Estimates, from a fitted model

Table. ML-estimated bandgap [eV].
BaY₀.₀₈Gd₀.₉₂Mn₂O₅ is 1.61
LiSbTe₂.₇₆Se₀.₂₄ is 0.51
Yb4InB3O12 is 3.95
W₃YCsO₈ is 1.07
Mg₂HoO₅ is 5.00
CdO₀.₇Se₀.₃ is 1.54
GaAlTe₂Se is 1.66
Pb₀.₉Pd₀.₁Br₂ is 2.46
C0.2Se0.8 is 2.07
Sn₀.₉Ta₀.₁O₂ is 4.08
Y4N2O3 is 2.95
BaCd2F6 is 6.78
Ag2BaZr2S6 is 1.51
Mo0.16W0.84S2 is 2.09
Bi₃Te₄ is 0.13
Al₄Mn₈Sc₆S₆O₁₇ is 2.65